1. Sc3Nb8Ga2Pd15W12 [Cc]: ML-r²SCAN average imaginary part of the interband relative permittivity (800–2500 nm) 52.4
2. Y6Sc5Co2Te6Pd [Fmm2]: ML-r²SCAN average imaginary part of the interband relative permittivity (800–2500 nm) 20.0
3. NiTe2Ti [Cmce]: ML-r²SCAN average imaginary part of the interband relative permittivity (800–2500 nm) 17.6
4. Ba3Cd8 [C2/m]: ML-r²SCAN average imaginary part of the interband relative permittivity (800–2500 nm) 37.4
5. At4InPd3 [Immm]: ML-r²SCAN average imaginary part of the interband relative permittivity (800–2500 nm) 16.5
6. CaMn12RhTaZn6 [P2/c]: ML-r²SCAN average imaginary part of the interband relative permittivity (800–2500 nm) 44.5
7. Ba2InRh7 [I-43m]: ML-r²SCAN average imaginary part of the interband relative permittivity (800–2500 nm) 50.5
8. Au3Ir8Pt4Sc [Cmmm]: ML-r²SCAN average imaginary part of the interband relative permittivity (800–2500 nm) 84.0
9. Ge4In3Sr2Zn [P-4m2]: ML-r²SCAN average imaginary part of the interband relative permittivity (800–2500 nm) 17.5
10. Ca3Pd2Pt4 [C2/m]: ML-r²SCAN average imaginary part of the interband relative permittivity (800–2500 nm) 35.1
11. LuMo4B [P6/mmm]: ML-r²SCAN average imaginary part of the interband relative permittivity (800–2500 nm) 48.8
12. Cu4Zn3Sn [R-3m]: ML-r²SCAN average imaginary part of the interband relative permittivity (800–2500 nm) 18.6
13. NaPa2Zn7 [P-4m2]: ML-r²SCAN average imaginary part of the interband relative permittivity (800–2500 nm) 47.4
14. AlInLu [P-62m]: ML-r²SCAN average imaginary part of the interband relative permittivity (800–2500 nm) 39.8
15. GaPd2Sr [P6_3/mmc]: ML-r²SCAN average imaginary part of the interband relative permittivity (800–2500 nm) 16.5
16. Au3Ga4RhSr2 [P-4m2]: ML-r²SCAN average imaginary part of the interband relative permittivity (800–2500 nm) 43.2
17. AlMg4S5 [P4/mmm]: ML-r²SCAN average imaginary part of the interband relative permittivity (800–2500 nm) 1.0
18. Al2NbRh3 [P4/mmm]: ML-r²SCAN average imaginary part of the interband relative permittivity (800–2500 nm) 21.5
19. CoIn6Sc2 [Fm-3m]: ML-r²SCAN average imaginary part of the interband relative permittivity (800–2500 nm) 38.6
20. HfCuSi [P63/mmc]: ML-r²SCAN average imaginary part of the interband relative permittivity (800–2500 nm) 19.2
21. GeNb3Se6 [P6_3/mcm]: ML-r²SCAN average imaginary part of the interband relative permittivity (800–2500 nm) 3.5
22. Co12Cu3Mo4Ni9 [P4/nmm]: ML-r²SCAN average imaginary part of the interband relative permittivity (800–2500 nm) 61.9
23. AlCdHo4 [F-43m]: ML-r²SCAN average imaginary part of the interband relative permittivity (800–2500 nm) 40.9
24. Al3Ba2CuGe2Hf [Amm2]: ML-r²SCAN average imaginary part of the interband relative permittivity (800–2500 nm) 24.9
25. Hf3Rh2Si3 [Cmcm]: ML-r²SCAN average imaginary part of the interband relative permittivity (800–2500 nm) 26.4
26. HfPdRh2 [Cmcm]: ML-r²SCAN average imaginary part of the interband relative permittivity (800–2500 nm) 37.8
27. Cr2NSi2V [P4/mmm]: ML-r²SCAN average imaginary part of the interband relative permittivity (800–2500 nm) 37.2
28. Cu3Ni4Si [P4/mmm]: ML-r²SCAN average imaginary part of the interband relative permittivity (800–2500 nm) 40.5
29. CuNb2Se4 [Pm]: ML-r²SCAN average imaginary part of the interband relative permittivity (800–2500 nm) 5.8
30. MgHf2TiN4 [P-62m]: ML-r²SCAN average imaginary part of the interband relative permittivity (800–2500 nm) 13.7
31. GaMg4Pt2 [Cmmm]: ML-r²SCAN average imaginary part of the interband relative permittivity (800–2500 nm) 36.9
32. NbTi4Zn [R3m]: ML-r²SCAN average imaginary part of the interband relative permittivity (800–2500 nm) 52.0